Estimates for ideal, clean interfaces

hexagonal LaCu2(0001) on hexagonal Zr5Al3C(0001) by surrogate r2SCAN+rVV10 => work of separation 3.12 J/m²